Estimates, from a fitted model

Columns: ML-estimated incompressibility [gigapascals]; ML-estimated characteristic Debye temperature [kelvin]; ML-estimated enthalpy of formation [eV atom⁻¹]
Ge₁₂NdV₄, 114 400 -0.27
NbPd, 198 338 -0.32
Dy₄TaIr, 72 171 -0.38
Ga₀.₅₃B₀.₄₇N₀.₆₇, 129 590 -0.73
V₂SnO₇, 49.7 379 -2.19
Cr₂SiTe₄, 34.6 203 -0.34
NdAlAsS0.83F0.17, 73 290 -1.60
Yb₆Ga₅Pd₄, 78 206 -0.81
Ba3Al2Sn3O12, 130 437 -2.78
TbRhSe₃, 93 254 -1.24
VLaPd, 77 175 -0.38
CsCrO2, 64 291 -2.07
KPtO₂, 77 279 -1.15
ZrFe3, 138 400 -0.19
Y₅Zr₃Fe₂Te₅, 69 254 -0.99
Cu₄Ru, 168 328 0.13
Ag3Br3Eu2Mn4O19, 67 291 -1.37
Mn0.27Hg0.73O, 70 184 -0.95
MnNi9Br6O26, 65 369 -0.71
KF₄O₃P₂H₄Cl, 12.8 223 -1.86
Pr₂Ti₂O₇, 169 500 -3.62
Tm₂H₄S₃O₁₂, 46.7 353 -2.01
Sn₇N₃, 52 218 0.08
CsCuF₃, 30.2 228 -2.37